Machine-learning estimates, not calculations

Task: estimate the ML-predicted HSE06 result for Be at a site normally held by Al next to Ca at a site normally held by Al in alpha-Al2O3 (remark: shallow levels aren't counted).
Answer: distance of the +2/+1 level below the conduction band 7.83 eV

Q: What does ML-r2SCAN give for Hf(i)(+4) in Ge (diamond-cubic)?
A: The migration barrier is 1.43 eV.

Q: What does ML-predicted HSE06 give for the Mn_Si-V_Si pair in zinc-blende SiGe (an ordered alloy) (remark: shallow levels aren't counted)?
A: The thermodynamic charge transition level (-2/-3) from the valence band is 1.06 eV.

Q: What does ML-HSE06 give for the Si_Hf-Li_i pair in monoclinic HfO2 (P21/c)?
A: The binding energy (positive if they attract) (Si_Hf(-1) + Li_i(+1) → Si_Hf–Li_i(0)) is 1.08 eV.

Q: What does ML-predicted HSE06 give for Y occupying one Ga site next to the O-on-Zn substitution in crystalline InGaZnO4, with Ga and Zn ordered in rows?
A: The defect-pair binding energy for O_Zn(+1) + Y_Ga(0) → O_Zn–Y_Ga(+1) is 0.77 eV.

Task: estimate the estimated HSE06 result for Mg substituting for Zr and Mo on the Zr sublattice side by side in monoclinic ZrO2 (remark: shallow levels aren't counted).
Answer: 0/-1 ionization level above the VBM 3.18 eV

Task: estimate the ML-predicted HSE06 result for Ta occupying one Ga site with the Ga_As substitutional defect as its nearest neighbour in zinc-blende GaAs.
Answer: energy released by the reaction Ga_As(-1) + Ta_Ga(+2) → Ga_As–Ta_Ga(+1) 1.19 eV

Q: What does ML-HSE06 give for the Cu_i defect adjacent to interstitial Be in ceria (CeO2)?
A: The binding energy (attraction positive) for Be_i(0) + Cu_i(+1) → Be_i–Cu_i(+1) is 0.63 eV.